Learned estimates of DFT results for possibly hypothetical materials (not calculations)

[ML-r2SCAN] PbBiSbO6 (space group P-31c): hole mass = 0.84 m_e
[ML-r²SCAN+rVV10] Na2Sc2HfSe6 (sodium scandium hafnium selenide) (space group #12): hole mass = 0.54 m_e